Properties predicted by machine learning for known or invented materials (not calculations)

Mg2Si2As3P in C2, no. 5, evaluated at temperature T = 300 K by ML-r2SCAN => lattice thermal conductivity at a grain size of 100 nm 6.8 W/m-K
Er2Cr4Ag3Se6S4 in Pca21, no. 29, evaluated at temperature T = 300 K by ML-r2SCAN => lattice thermal conductivity at a grain size of 100 nm 0.85 W/m-K
CaNi2O3 in Immm, no. 71, evaluated at temperature T = 300 K by ML-r2SCAN+U => lattice thermal conductivity at a grain size of 100 nm 6.7 W/m-K
Nd4Si3Se12 in P-43m, no. 215, evaluated at temperature T = 300 K by ML-r2SCAN => lattice thermal conductivity at a grain size of 100 nm 0.47 W/m-K
La2GeO4Se in Pbcm, no. 57, evaluated at temperature T = 300 K by ML-r2SCAN => lattice thermal conductivity at a grain size of 100 nm 1.75 W/m-K
Ba3CaLaNbO8 in Pmma, no. 51, evaluated at temperature T = 300 K by ML-r2SCAN => lattice thermal conductivity at a grain size of 100 nm 1.27 W/m-K
CaTiIrO6 in P-31c, no. 163, evaluated at temperature T = 300 K by ML-r2SCAN => lattice thermal conductivity at a grain size of 100 nm 3.64 W/m-K
TlAgF2 in Pnma, at 300 K by ML-r2SCAN+rVV10 => lattice thermal conductivity at a grain size of 100 nm 0.69 W/m-K
Sr6CaHf(GaO3)6 in R-3, no. 148, evaluated at temperature T = 300 K by ML-r2SCAN => lattice thermal conductivity at a grain size of 100 nm 1.31 W/m-K
AlZnGaS4 in I-42m, no. 121, evaluated at temperature T = 300 K by ML-r2SCAN => lattice thermal conductivity at a grain size of 100 nm 5.9 W/m-K
Sr3Zn3As2C2O8 in C2/m, no. 12, evaluated at temperature T = 300 K by ML-r2SCAN => lattice thermal conductivity at a grain size of 100 nm 1.19 W/m-K
Cu4SnP10 in R3m, no. 160, evaluated at temperature T = 300 K by ML-r2SCAN => lattice thermal conductivity at a grain size of 100 nm 1.80 W/m-K